Estimates for ideal, clean interfaces

Within surrogate r2SCAN+rVV10, Cmcm V2B3(010) on I4/m Nb4N5(001) is found to have a work of separation of 5.73 J m-2.